Approximate values from a learned model for materials that may not exist (not first-principles results).

Ti₃Tc on amorphous ZrO₂ by ML-r2SCAN (remark: a learned potential made the glass; this method failed a lab check) → eWF 3.77 eV
crystalline MgZrN₂ on amorphous Al₂O₃ by ML-r2SCAN (remark: a learned potential made the glass; this method failed a lab check) → eWF 3.86 eV
RhRe on amorphous SiO2 by ML-r2SCAN (remark: a learned potential made the glass; this method failed a lab check) → eWF 4.43 eV
crystalline AlTc on amorphous ZrO₂ by ML-r2SCAN (remark: a learned potential made the glass; this method failed a lab check) → eWF 3.96 eV
C3Sn on amorphous HfSiO4 with 2 O/nm² between them by ML-r2SCAN (remark: a learned potential made the glass; this method failed a lab check) → eWF 4.61 eV
crystalline TaSc on amorphous HfO2 by ML-r2SCAN (remark: a learned potential made the glass; this method failed a lab check) → eWF 3.51 eV
Ta3Mg on amorphous SiO2 by ML-r2SCAN (remark: a learned potential made the glass; this method failed a lab check) → eWF 3.40 eV
Al₃Zr on amorphous Al₂O₃, with 2 interfacial O atoms per nm² by ML-r2SCAN (remark: a learned potential made the glass; this method failed a lab check) → eWF 3.75 eV
TaW on amorphous SiO2 by ML-r2SCAN (remark: a learned potential made the glass; this method failed a lab check) → eWF 4.08 eV
crystalline Ti₃Mo on amorphous HfSiO₄ by ML-r2SCAN (remark: a learned potential made the glass; this method failed a lab check) → eWF 3.96 eV
largely disordered CrHf on amorphous HfO2 by ML-r2SCAN (remark: a learned potential made the glass; this method failed a lab check) → eWF 3.56 eV
largely disordered Be3Ni on amorphous SiO2 by ML-r2SCAN (remark: a learned potential made the glass; this method failed a lab check) → eWF 4.00 eV
crystalline Ta₃AlC₄ on amorphous HfSiO₄, with 4.5 interfacial O atoms per nm² by ML-r2SCAN (remark: a learned potential made the glass; this method failed a lab check) → eWF 4.18 eV
crystalline AgCu on amorphous Al2O3 by ML-r2SCAN (remark: a learned potential made the glass; this method failed a lab check) → eWF 4.29 eV
crystalline Ag₃Nb on amorphous ZrO₂ by ML-r2SCAN (remark: a learned potential made the glass; this method failed a lab check) → eWF 3.88 eV
PdSc on amorphous Al₂O₃ by ML-r2SCAN (remark: a learned potential made the glass; this method failed a lab check) → eWF 3.60 eV
crystalline Mo₃Zr on amorphous ZrO₂, with 7 interfacial O atoms per nm² by ML-r2SCAN (remark: a learned potential made the glass; this method failed a lab check) → eWF 3.95 eV
LaMn on amorphous Al₂O₃ by ML-r2SCAN (remark: a learned potential made the glass; this method failed a lab check) → eWF 3.36 eV
crystalline TaWN₂ on amorphous HfO₂ by ML-r2SCAN (remark: a learned potential made the glass; this method failed a lab check) → eWF 4.60 eV
crystalline MoNbC₂ on amorphous HfO₂, with 2 interfacial O atoms per nm² by ML-r2SCAN (remark: a learned potential made the glass; this method failed a lab check) → eWF 5.24 eV
Pt3Sr on amorphous HfSiO4 by ML-r2SCAN (remark: a learned potential made the glass; this method failed a lab check) → eWF 3.96 eV
Zr3Ru on amorphous Al2O3 by ML-r2SCAN (remark: a learned potential made the glass; this method failed a lab check) → eWF 3.66 eV
Ti₃Pd on amorphous Al₂O₃, with 7 interfacial O atoms per nm² by ML-r2SCAN (remark: a learned potential made the glass; this method failed a lab check) → eWF 3.81 eV
Cr₃Ni on amorphous Al₂O₃, with 2 interfacial O atoms per nm² by ML-r2SCAN (remark: a learned potential made the glass; this method failed a lab check) → eWF 4.38 eV
PtZn on amorphous HfO₂ by ML-r2SCAN (remark: a learned potential made the glass; this method failed a lab check) → eWF 4.23 eV
W₃V on amorphous ZrO₂ by ML-r2SCAN (remark: a learned potential made the glass; this method failed a lab check) → eWF 4.01 eV
AuPd on amorphous ZrO₂, with 7 interfacial O atoms per nm² by ML-r2SCAN (remark: a learned potential made the glass; this method failed a lab check) → eWF 6.24 eV
crystalline Ti3Al on amorphous Al2O3 by ML-r2SCAN (remark: a learned potential made the glass; this method failed a lab check) → eWF 3.74 eV
TlMg on amorphous Al₂O₃ by ML-r2SCAN (remark: a learned potential made the glass; this method failed a lab check) → eWF 3.43 eV
crystalline MoAlN₂ on amorphous HfO₂, with 2 interfacial O atoms per nm² by ML-r2SCAN (remark: a learned potential made the glass; this method failed a lab check) → eWF 4.22 eV
LaRh on amorphous HfO₂ by ML-r2SCAN (remark: a learned potential made the glass; this method failed a lab check) → eWF 3.40 eV
Be₃Tl on amorphous HfSiO₄ by ML-r2SCAN (remark: a learned potential made the glass; this method failed a lab check) → eWF 3.94 eV